# ML estimates for real and hypothetical materials

We ran ML-r2SCAN on the (110) surface of WSiO5 (C2/c) and found that its surface energy σ is 0.8 J/m2.
We ran ML-r2SCAN on Re$_{3}$Hf on a-HfO$_{2}$ (remark: a learned potential made the glass) and found that its rigid work of separation is 3.5 J/m2.
We ran ML-r2SCAN on Ti$_{4}$Zn$_{2}$In$_{5}$(10-1) surface (P2/m, #10) and found that its vacuum work function is 4.3 eV.
We ran ML-r2SCAN+rVV10 with HSE06 band edges on Nb replacing Ti (NbTi) in TiSnO$_{3}$ (P2$_{1}$/m, #11) (remark: further charges may be stable) and found that its transition level ε(+/0) measured from the VBM is 2.2 eV.
When a Bi-site vacancy (VBi) in Y$_{8}$CoNi$_{8}$Bi$_{7}$ (F-43m, #216) is calculated with ML-HSE06 (remark: further charges may be stable), the transition level ε(0/-) measured from the VBM is 0.4 eV.
We ran ML-r2SCAN on LiBe$_{3}$O(BO$_{3}$)(CO$_{3}$) (P1, #1) and found that its predicted VBM–CBM gap is 6.2 eV.
We ran ML-r2SCAN on Na$_{2}$Li$_{2}$In$_{2}$O$_{5}$ (Cmcm, #63) and found that its isotopically pure average lattice thermal conductivity at 300 K (r2SCAN, BTE) is 4 W m⁻¹ K⁻¹.
We ran ML-r2SCAN+rVV10 on C$_{20}$H$_{16}$N$_{2}$O$_{2}$ (P-1, #2) and found that its average electron effective mass is 5 m0.